Output of a DFT surrogate for possibly hypothetical materials (not simulated directly).

When CaMgVIn in F-43m is calculated with ML-r²SCAN, the electronic DOS at the Fermi energy is 0.275 per eV per atom. When RhPdSb in P4/nmm is calculated with ML-r²SCAN, the electronic DOS at the Fermi energy is 0.158 per eV per atom. When BaCa5 in Pmmn is calculated with ML-r²SCAN, the electronic DOS at the Fermi energy is 1.11 per eV per atom. We ran ML-r²SCAN on ordered Sr3LaGa3Si3.5Sn0.5Ni2 in P4/nmm and found that its electronic DOS at the Fermi energy is 0.380 per eV per atom. We ran ML-r²SCAN on Sc3Si2P2Rh4 in Immm and found that its electronic DOS at the Fermi energy is 0.400 per eV per atom. When LaGe2Sn in P6_3/mmc is calculated with ML-r²SCAN, the electronic DOS at the Fermi energy is 0.456 per eV per atom. When Mg3Ge2Si in Pnma is calculated with ML-r²SCAN, the electronic DOS at the Fermi energy is 0.197 per eV per atom. We ran ML-r²SCAN on BaAlCr2Pd2 in Pmmm and found that its electronic DOS at the Fermi energy is 0.458 per eV per atom. When MgGa2Zn3 in Immm is calculated with ML-r²SCAN, the electronic DOS at the Fermi energy is 0.254 per eV per atom. When Fe6PdMg5 in Immm is calculated with ML-r²SCAN, the electronic DOS at the Fermi energy is 0.559 per eV per atom. We ran ML-r²SCAN on LaNiAg6 in P4/mmm and found that its electronic DOS at the Fermi energy is 0.431 per eV per atom. We ran ML-r²SCAN on TbNb4Al2Pd5W2 in C2/m and found that its electronic DOS at the Fermi energy is 0.601 per eV per atom.